Neural-network predictions for real and hypothetical materials (not calculations):

a-Al–Te (39 at.% Al and 61 at.% Te); ML-r2SCAN (remark: a learned potential made the glass); static dielectric constant 12.4
In₁₄NiBi [P6̄m2]; ML-r2SCAN; estimated band gap 0.00 eV
Se in Co at 700 K; ML-r2SCAN; free energy of segregation to grain boundaries -0.77 eV
YRh₂ on a beryllium telluride (001) substrate; ML-r2SCAN with HSE06 band edges (remark: this method failed a lab check); electron barrier 1.51 eV